Machine-learning estimates, not calculations

compound & theory & remark & result \\
\hline
ScAuSn (110) with a CuCl (110) overlayer & ML-predicted r2SCAN+rVV10 & - & work of separation (WoS) 1.26 J/m2 \\
IrSi (011) with a Ba$_3$SnO (100) overlayer & ML-predicted r2SCAN+rVV10 & - & work of separation (WoS) 2.09 J/m2 \\
Pnma SrZrO3(001) on Pm-3m ScF3(110) & ML-predicted r2SCAN+rVV10 & - & work of separation (WoS) 2.29 J/m2 \\
Fm-3m TiN(100) on R-3m RbTbS2(10-14) & ML-predicted r2SCAN+rVV10 & this method failed a lab check: work of separation & work of separation (WoS) 0.69 J/m2 \\
AlGaN$_2$ (010) [wurtzite (10-10)] with a ThIr$_5$ (0001) overlayer & ML-predicted r2SCAN+rVV10 & this method failed a lab check: work of separation & work of separation (WoS) 3.19 J/m2 \\
P63/mmc NiSb(10-10) on P-421c Pd4S(100) & ML-predicted r2SCAN+rVV10 & - & work of separation (WoS) 2.81 J/m2 \\
BP (110) with a Pd$_2$B (101) overlayer & ML-predicted r2SCAN+rVV10 & this method failed a lab check: work of separation & work of separation (WoS) 1.83 J/m2 \\
CuTe (001) with a FeB (210) overlayer & ML-predicted r2SCAN+rVV10 & - & work of separation (WoS) 0.62 J/m2 \\
AlInAs$_2$ (100) [zincblende (110)] with a ZnFe$_2$O$_4$ (111) overlayer & ML-predicted r2SCAN+rVV10 & - & work of separation (WoS) 1.42 J/m2 \\
Fm-3m ZrC(100) on P6222 TaGe2(10-10) & ML-predicted r2SCAN+rVV10 & - & work of separation (WoS) 2.55 J/m2 \\
La$_2$O$_2$Se (01$\bar{1}$1) with a CsO (011) overlayer & ML-predicted r2SCAN+rVV10 & - & work of separation (WoS) 0.28 J/m2 \\
Fm-3m NiSi2(111) on P3121 GaPO4(0001) & ML-predicted r2SCAN+rVV10 & this method failed a lab check: work of separation & work of separation (WoS) 1.55 J/m2 \\
WO$_3$ (001) with a KLaO$_2$ (10$\bar{1}$4) overlayer & ML-predicted r2SCAN+rVV10 & - & work of separation (WoS) 0.53 J/m2 \\
HgCdO$_2$ (100) with a Hf$_3$Si$_2$ (110) overlayer & ML-predicted r2SCAN+rVV10 & this method failed a lab check: work of separation & work of separation (WoS) 4.55 J/m2 \\
YH$_2$ (111) with an YGa$_2$ (11$\bar{2}$0) overlayer & ML-predicted r2SCAN+rVV10 & - & work of separation (WoS) 1.7 J/m2 \\
Sr$_2$Ru$_3$O$_{10}$ (100) with a RuO$_2$ (101) overlayer & ML-predicted r2SCAN+rVV10 & - & work of separation (WoS) 1.21 J/m2 \\
Rb$_2$Se (111) with a BaSnO$_3$ (100) overlayer & ML-predicted r2SCAN+rVV10 & - & work of separation (WoS) 0.57 J/m2 \\
InSb (100) with a Pt$_5$Se$_4$ (001) overlayer & ML-predicted r2SCAN+rVV10 & this method failed a lab check: work of separation & work of separation (WoS) 1 J/m2 \\
Pt(111) on MgB2(10−11) (aluminium diboride structure) & ML-predicted r2SCAN+rVV10 & this method has passed no lab check, and failed one on pairs that react & interfacial cleavage energy 3.9 J/m2 \\
SrF$_2$ (110)/CuZn (110) interface & ML-predicted r2SCAN+rVV10 & this method failed a lab check: a work of adhesion's change between two substrates & interfacial cleavage energy 0.4 J/m2 \\
P4/mbm Mo3B2(201) on P63/m Ti3Se4(10-10) & ML-predicted r2SCAN+rVV10 & - & work of separation (WoS) 2.14 J/m2 \\
GaSb (110) with a Ni$_3$Si (111) overlayer & ML-predicted r2SCAN+rVV10 & this method failed a lab check: work of separation & work of separation (WoS) 1.91 J/m2 \\
YIr$_2$ (100) with a NbGa$_3$ (112) overlayer & ML-predicted r2SCAN+rVV10 & - & work of separation (WoS) 3.77 J/m2 \\
Fm-3m Ir(100) on Pmn21 Te2SO7(010) & ML-predicted r2SCAN+rVV10 & this method failed a lab check: work of separation & work of separation (WoS) 0.58 J/m2 \\
NbAs (001) with an AlTi$_4$N$_3$ (0001) overlayer & ML-predicted r2SCAN+rVV10 & - & work of separation (WoS) 4.49 J/m2 \\
Cu$_3$Sn (100) with a DyH$_2$ (111) overlayer & ML-predicted r2SCAN+rVV10 & - & work of separation (WoS) 1.78 J/m2 \\
NaScO$_2$ (0001) with a NbPd$_3$ (001) overlayer & ML-predicted r2SCAN+rVV10 & this method failed a lab check: work of separation & work of separation (WoS) 0.78 J/m2 \\
Cmcm CrB(010) on P-4m2 AlGaAs2(100) [zincblende (110)] & ML-predicted r2SCAN+rVV10 & this method failed a lab check: work of separation & work of separation (WoS) 2.86 J/m2 \\
hexagonal CdS (10$\bar{1}$0) with a Cs (100) overlayer & ML-predicted r2SCAN+rVV10 & this method failed a lab check: work of separation & work of separation (WoS) 0.61 J/m2 \\
C2/m Ni3Sn4(20-1) on C2/m In2Ge2O7(110) & ML-predicted r2SCAN+rVV10 & this method failed a lab check: work of separation & work of separation (WoS) 1.11 J/m2 \\
Hf$_3$Te$_2$ (001) with a Hf (0001) overlayer & ML-predicted r2SCAN+rVV10 & - & work of separation (WoS) 1.66 J/m2 \\
TaSi$_2$ (10$\bar{1}$1)/Co (0001) interface & ML-predicted r2SCAN+rVV10 & this method has passed no lab check, and failed one on pairs that react & interfacial cleavage energy 3.91 J/m2 \\